Surrogate-model predictions

{"formula": "β-Ta₂N (10-10)/cubic ZnS (110) interface", "xc": "ML-estimated r2SCAN+rVV10", "remark": "this method failed a lab check: work of separation", "interfacial work of separation [J/m²]": 1.9}
{"formula": "orthorhombic HfSi (001)/orthorhombic SrCaGe (100) interface", "xc": "ML-estimated r2SCAN+rVV10", "remark": "this method failed a lab check: work of separation", "interfacial work of separation [J/m²]": 1.1}